At the ML-r²SCAN level, Sr2MnAl3Fe4 (P-4m2) shows a B/G of 1.72. According to ML-r2SCAN+rVV10 with HSE06 band edges, antimony incorporated on the tin sublattice in Ag2CdSnSe2S2 (Fmm2) (at the chemical potential limit most favorable to the defect) (remark: further charges may be stable) has an energy of formation for net charge -1 with the electron chemical potential at the VBM of 1.94 eV. At the ML-r²SCAN level, Zr4MoAu3 (P4/mmm) shows a logarithmic derivative of the magnetic moment with respect to volume of 3.62. According to ML-r2SCAN+rVV10, PuZn2C3F14 (C2/m) has a density of states effective mass for electrons of 18.5 mₑ. According to ML-r2SCAN+rVV10 shifted to the HSE06 gap, Na3ScSb2S6 (C2/m) has a direct absorption onset at α = 10 μm⁻¹ of 2.64 eV. According to ML-r2SCAN+rVV10 and r2SCAN, BiSbTe2Se (R3m) has a wavenumber of the highest-lying longitudinal polar phonon of 174 cm⁻¹. According to ML-r²SCAN, a neutral selenium-site vacancy in Y3Sc3AsSe5 (C2/m) (under selenium-rich conditions) has a change in total magnetization of 0.00 μB. At the ML-r2SCAN+U shifted to the HSE06 gap level, V3O2(BO3) (P2_12_12) shows a photovoltaic efficiency limit of a 0.5 μm film from direct optical transitions of 28.4 %.